compound & symmetry & case & theory & E$_{vac}$ − E$_{F}$ [eV] \\
\hline
TiAl$_{12}$ & R$\bar{3}$ & (02$\bar{2}$1) face & ML-r2SCAN & 4.15 \\